Estimated by a model fitted to DFT

estimated r2SCAN+rVV10 predicts that Pm-3m YbPd(110) on I4/mmm ZrAl3(001) has an interface separation energy of 2.74 J/m2.
estimated r2SCAN+rVV10 predicts that an Os(0001) coating on LiGaO2(010) (remark: this method failed a lab check: a work of adhesion's change between two substrates) has a work of interfacial separation per unit area of 1.61 J/m2.
estimated r2SCAN+rVV10 predicts that MoC(11-20) (P-6m2) on Bi(01-12) (R-3m) has an interface separation energy of 1.86 J/m2.
estimated r2SCAN+rVV10 gives TiSi2(001) (Fddd) on TmAu(111) (Pm-3m) an interface separation energy of 2.8 J/m2.
estimated r2SCAN+rVV10 gives FeCo(110) (Pm-3m) on GdNbO4(110) (C2/c) (remark: this method failed a lab check: work of separation) an interface separation energy of 1.24 J/m2.
estimated r2SCAN+rVV10 predicts that P-62m TaN(11-20) on P4/mcc TaTe4(100) has an interface separation energy of 0.44 J/m2.
estimated r2SCAN+rVV10 gives a CuZn(110) coating on NiSi(210) (remark: this method has passed no lab check, and failed one on pairs that react) a work of interfacial separation per unit area of 2.78 J/m2.
estimated r2SCAN+rVV10 predicts that a Sr(111) coating on BaF2(110) (remark: this method failed a lab check: a work of adhesion's change between two substrates) has a work of interfacial separation per unit area of 0.49 J/m2.
estimated r2SCAN+rVV10 gives I-42d ZnSnAs2(100) on I-4 ZnGa2Te4(100) an interface separation energy of 0.71 J/m2.
estimated r2SCAN+rVV10 gives HfC(100) (Fm-3m) on SnF4(001) (I4/mmm) (remark: this method failed a lab check: work of separation) an interface separation energy of 1.3 J/m2.
estimated r2SCAN+rVV10 predicts that Fm-3m YB12(110) on P6/mmm HfB2(10-11) has an interface separation energy of 3.84 J/m2.
estimated r2SCAN+rVV10 predicts that PdCu3(100) (Pm-3m) on PtTe2(0001) (P-3m1) has an interface separation energy of 1.57 J/m2.
estimated r2SCAN+rVV10 predicts that Nb3Ge(110) (Pm-3n) on Nb2AlC(0001) (P6_3/mmc) has an interface separation energy of 4.43 J/m2.
estimated r2SCAN+rVV10 gives Gd2BiO2(001) (I4/mmm) on ZrSi(010) (Cmcm) an interface separation energy of 2.24 J/m2.
estimated r2SCAN+rVV10 gives YRh2(100) (Fd-3m) on Ta5N6(10-10) (P6_3/mcm) an interface separation energy of 4.1 J/m2.
estimated r2SCAN+rVV10 predicts that Cr2AlC(10-10) (P6_3/mmc) on PbTiO3(210) (P4mm) (remark: this method failed a lab check: work of separation) has an interface separation energy of 1.53 J/m2.
estimated r2SCAN+rVV10 predicts that FeNi3(100) (Pm-3m) on PtS(110) (P4_2/mmc) (remark: this method failed a lab check: work of separation) has an interface separation energy of 3.02 J/m2.
estimated r2SCAN+rVV10 gives BiF3(100) (Pnma) on MgCl2(0001) (P-3m1) an interface separation energy of 0.24 J/m2.
estimated r2SCAN+rVV10 gives a CuAu(101) coating on brookite-structured TiO2(110) (remark: this method failed a lab check: a work of adhesion's change between two substrates) a work of interfacial separation per unit area of 0.69 J/m2.
estimated r2SCAN+rVV10 predicts that a Mg(0001) coating on WO3(010) (remark: this method failed a lab check: a work of adhesion's change between two substrates) has a work of interfacial separation per unit area of 1.92 J/m2.
estimated r2SCAN+rVV10 predicts that InGaSb2(100) (P-4m2) [zincblende (110)] on GaS(0001) (P6_3/mmc) has an interface separation energy of 0.19 J/m2.
estimated r2SCAN+rVV10 predicts that ThRh3(100) (Pm-3m) on La(110) (Fm-3m) has an interface separation energy of 4.49 J/m2.
estimated r2SCAN+rVV10 gives a La(001) coating on B-terminated ZrB2(0001) (remark: this method has passed no lab check, and failed one on pairs that react) a work of interfacial separation per unit area of 4.49 J/m2.
estimated r2SCAN+rVV10 gives a Ta(110) coating on C49-structured TiSi2(010) (remark: this method has passed no lab check, and failed one on pairs that react) a work of interfacial separation per unit area of 4.3 J/m2.
estimated r2SCAN+rVV10 gives Pnma MoGe2(001) on P21/m V2O5(001) (remark: this method failed a lab check: work of separation) an interface separation energy of 2.56 J/m2.
estimated r2SCAN+rVV10 gives Fm-3m Pb(111) on F-43m BeS(110) (remark: this method failed a lab check: work of separation) an interface separation energy of 0.37 J/m2.
estimated r2SCAN+rVV10 gives CoSi2(111) (Fm-3m) on Cu2SnS3(010) (Cc) (remark: this method failed a lab check: work of separation) an interface separation energy of 1.44 J/m2.
estimated r2SCAN+rVV10 predicts that Fm-3m Yb(111) on I4/mmm Bi2O2Se(112) (remark: this method failed a lab check: work of separation) has an interface separation energy of 1.92 J/m2.
estimated r2SCAN+rVV10 gives TaMoN(001) (P4/nmm) on TlBr(110) (Pm-3m) (remark: this method failed a lab check: work of separation) an interface separation energy of 0.82 J/m2.
estimated r2SCAN+rVV10 gives TlAgTe(100) (Pnma) on CaMg2Bi2(0001) (P-3m1) an interface separation energy of 0.71 J/m2.
estimated r2SCAN+rVV10 predicts that Fm-3m HoTe(100) on I41/amd WB(001) has an interface separation energy of 2.08 J/m2.
estimated r2SCAN+rVV10 gives a Mg(0001) coating on Mo-terminated MoB2(0001) (remark: this method has passed no lab check, and failed one on pairs that react) a work of interfacial separation per unit area of 2.64 J/m2.